Within ML-r2SCAN+rVV10 with HSE06 band edges, Ag2BaS2 (0001) grown on rhombohedral Ga2O3 (01-12) is found to have a valence band offset of the film with respect to the substrate of 1.97 eV. Within an ML model of a dielectric-dependent hybrid + spin-orbit coupling, a BaxPb1−xTiO3 (x = 0.5)/NaNbO3 heterostructure grown on PrScO3(001) (remark: this method failed a lab check) is found to have a conduction band offset of the second layer with respect to the first layer of -0.14 eV. F_O in calcium magnesium carbonate (space group R-3) (at the chemical potential limit most favorable to the defect) was studied in ML-r2SCAN with HSE06 band edges (remark: further charges may be stable), where its defect formation energy at mid-gap equals 2.49 eV. Within ML-r2SCAN, the crystalline WVC2/a-Al2O3 interface, interfacial oxygen 2 nm⁻² (remark: a learned potential made the glass; this method failed a lab check) is found to have an eWF of 5.13 eV. Within ML-r2SCAN, Al4Si2C5 (space group P1) (remark: without LO-TO splitting) is found to have a top zone-centre optical mode of 927 1/cm. platinum silver silicide (Pt5AgSi) (space group P4/mmm) was studied in ML-r2SCAN, where its modulus of elasticity in shear equals 62 GPa. Within ML-r2SCAN, manganese chromium selenide (MnCrSe3) (space group P21/m) (remark: without LO-TO splitting) is found to have a top zone-centre optical mode of 271 1/cm. Within ML-r2SCAN+rVV10 with HSE06 band edges, the ML TiS3/Ni (111) interface (remark: this method failed a lab check) is found to have an n-SBH of 0.19 eV.